A fitted model's guesses for materials that may not exist (not calculations).

[ML-DFT (r2SCAN)] monoclinic Zn2AgCu2 (C2/m): luminous transmittance of a 10 nm thick film = 49.5 %
[ML-r2SCAN+rVV10] monoclinic SnCd2SbAs (P21/m): luminous transmittance of a 10 nm thick film = 20.2 %
[ML-DFT (r2SCAN)] monoclinic La3OPd (C2/m): luminous transmittance of a 10 nm thick film = 37.6 %
[ML-DFT (r2SCAN)] orthorhombic AlZn2Sr (Cmcm): luminous transmittance of a 10 nm thick film = 21.2 %
[ML-r2SCAN+rVV10] Y6SnGe2S3 (C2/m): luminous transmittance of a 10 nm thick film = 41.5 %
[ML-r2SCAN+rVV10] Ba2Rh3 (P-3m1): luminous transmittance of a 10 nm thick film = 32.9 %
[ML-DFT (r2SCAN)] orthorhombic Sn5Ru8Ta3 (Cmmm): luminous transmittance of a 10 nm thick film = 17.8 %
[ML-DFT (r2SCAN)] trigonal RuMn3Ti6Sc6Zr2 (P3121): luminous transmittance of a 10 nm thick film = 23.8 %
[ML-DFT (r2SCAN)] Mg3Ga2NiBIr3Pd2 (C2): luminous transmittance of a 10 nm thick film = 27.5 %
[ML-DFT (r2SCAN)] cubic Cr4LaSr (F-43m): luminous transmittance of a 10 nm thick film = 27.6 %
[ML-DFT (r2SCAN)] hexagonal Ce21Sb7Pd3C16 (P63/mmc): luminous transmittance of a 10 nm thick film = 31.2 %
[ML-DFT (r2SCAN)] Pd4Mn2Au3 (C2/m): luminous transmittance of a 10 nm thick film = 22.4 %